These calculated values have been blurred a little, so none is exact

crystal & symmetry & system & functional & remark & result \\
\hline
HfSiO4 & I41/amd & Ti on Hf's site next to a vacancy of Si & approximate HSE06 & the host may rearrange around Ti_Hf–v_Si(+1); a lower state of Ti_Hf–v_Si(+1) may be missing; Ti_Hf–v_Si can rearrange into a lower defect; v_Si(0) can rearrange into a lower defect; v_Si can rearrange into a lower defect & complex binding energy for total charge +1 2.84 eV \\
zinc-blende AlAs & - & Si on Al's site next to a vacancy of As & approximate HSE06 & Si_Al–v_As can rearrange into a lower defect & energy released by the reaction Si_Al(+1) + v_As(+1) → Si_Al–v_As(+2) 0.16 eV \\
silicon & - & nearest-neighbour pair of an interstitial O atom and Te on the Si sublattice & approximate HSE06 & - & binding energy of the pair in charge state +2 0.11 eV \\
bulk 2H-MoS2 & - & Se_S-Ti_Mo complex & approximate HSE06 & - & complex binding energy for total charge -2 0.29 eV \\
sapphire (Al2O3) & - & F on O's site next to interstitial H & approximate HSE06 & - & charge-neutral pair binding energy 4.02 eV \\
4H-SiC & - & Ga on Si's site next to N on C's site & approximate HSE06 & - & binding energy (positive if they attract) (between neutral defects) 4.03 eV \\
fluorite CaF2 & - & nearest-neighbor pair of a F atom at an interstitial site and substitutional O on the F sublattice & approximate HSE06 & - & binding energy for all-neutral constituents 2.54 eV \\
rhombohedral LaAlO3 & - & F_O substitutional defect and a vacancy left by a missing Al atom on neighbouring sites & approximate HSE06 & - & association energy for F_O(+1) + v_Al(-3) → F_O–v_Al(-2) 1.21 eV \\
wurtzite AlN & - & Ga_Al-Ti_Al complex & approximate HSE06 & - & binding energy in the neutral charge state 0.48 eV \\
ZnTe & F-43m & hydrogen interstitial beside the tellurium vacancy & approximate HSE06 & v_Te–H_i can rearrange into a lower defect; v_Te can rearrange into a lower defect & binding energy with the Fermi level at the valence band's top -0.24 eV \\
2H-WSe2 & - & O atom occupying a Se site beside Cl at a Se site & approximate HSE06 & - & neutral complex dissociation energy -0.07 eV \\
monoclinic HfO2 & - & Cu_i defect and the In-on-Hf substitution side by side & approximate HSE06 & the host may rearrange around In_Hf–Cu_i(-3); some electrons of In_Hf–Cu_i(-3) may be the host's own; a lower state of In_Hf–Cu_i(-3) may be missing & pair binding energy at total charge -3 0.51 eV \\
Hf0.5Zr0.5O2 in hafnia's polar orthorhombic form, with Hf and Zr in alternate (001) planes & - & La_Hf substitutional defect and Si occupying one Hf site side by side & approximate HSE06 & - & neutral-state association energy 0.91 eV \\
wurtzite GaN & P63mc & first-neighbour pair formed by Ca substituting for Ga and As substituting for N & approximate HSE06 & As_N–Ca_Ga can rearrange into a lower defect & fixed-charge binding energy (q = 0) 0.9 eV \\
β-Ga2O3 & - & vacancy on the gallium site paired with an extra, interstitial hydrogen atom & approximate HSE06 & v_Ga–H_i can rearrange into a lower defect; v_Ga can rearrange into a lower defect & charge-conserving binding energy for v_Ga(-3) + H_i(+1) → v_Ga–H_i(-2) 2.53 eV \\
zinc-blende InP & F-43m & P at a site normally held by In and the P_In substitutional defect side by side & approximate HSE06 & - & binding energy (Fermi level at the valence band's top) -0.87 eV \\
monoclinic ZrO2 & - & interstitial H atom with Ca at a site normally held by Zr as its nearest neighbour & approximate HSE06 & the host may rearrange around Ca_Zr(0) & binding energy (positive if they attract) (between neutral defects) 3.96 eV \\
wurtzite ZnO & - & Cu on Zn's site next to a vacancy of Zn & approximate HSE06 & - & binding energy (positive if they attract) (between neutral defects) 0.51 eV \\
beta-Si3N4 & P63/m & substitutional P on the Si site next to C occupying one N site & approximate HSE06 & - & reaction energy gain for C_N(0) + P_Si(+1) → C_N–P_Si(+1) 0.67 eV \\
α-SnO & P4/nmm & F at a site normally held by O next to a single Y atom replacing Sn & approximate HSE06 & F_O–Y_Sn(+2) has rearranged away from the named sites & fixed-charge binding energy for F_O(+1) + Y_Sn(+1) → F_O–Y_Sn(+2) 0.47 eV \\
zinc-blende GaP & F-43m & Mg-on-Ga substitution in the first coordination shell of a single P vacancy & approximate HSE06 & v_P can rearrange into a lower defect & reaction energy gain for Mg_Ga(-1) + v_P(0) → Mg_Ga–v_P(-1) 0.75 eV \\
zinc-blende GaAs & - & complex of substitutional Sn on the Ga site and Cu on the Ga sublattice at nearest-neighbour separation & approximate HSE06 & - & binding energy for all-neutral constituents 1.61 eV \\
crystalline InGaZnO4, with Ga and Zn ordered in rows & - & Hf occupying one In site immediately neighbouring Al at a site normally held by Zn & approximate HSE06 & - & energy lowering upon pairing, Al_Zn(+1) + Hf_In(+1) → Al_Zn–Hf_In(+2) -0.22 eV \\
diamond & - & V_C defect adjacent to P occupying one C site & approximate HSE06 & - & fixed-charge binding energy (q = 0) 6.26 eV \\
bixbyite In2O3 & - & single H interstitial in the first coordination shell of substitutional Zn on the In site & approximate HSE06 & - & complex binding energy, Zn_In(0) + H_i(+1) → Zn_In–H_i(+1) 0.3 eV \\
zinc-blende SiGe & F-43m & boron on the germanium site paired with phosphorus replacing a silicon atom, an ordered alloy & approximate HSE06 & P_Si(+1) can rearrange into a lower defect & binding energy associated with B_Ge(-1) + P_Si(+1) → B_Ge–P_Si(0) -0.16 eV \\
sphalerite ZnSe & - & nearest-neighbor pair of the Se vacancy and Cl replacing a Se atom & approximate HSE06 & the host may rearrange around Cl_Se–v_Se(+1) & fixed-charge binding energy for Cl_Se(+1) + v_Se(0) → Cl_Se–v_Se(+1) 0.44 eV \\
zinc-blende CdTe & F-43m & complex of the Te vacancy and Cl occupying one Te site at nearest-neighbour separation & approximate HSE06 & the host may rearrange around Cl_Te–v_Te(-1) & stabilization energy of the pair in Cl_Te(+1) + v_Te(0) + 2 e⁻ → Cl_Te–v_Te(-1) 0.44 eV \\
CuAu-I ordered InGaAs2 & P-4m2 & Be in place of one Ga atom paired with Si in place of one In atom, an ordered alloy & approximate HSE06 & - & reaction energy gain for Be_Ga(-1) + Si_In(+1) → Be_Ga–Si_In(0) 0.38 eV \\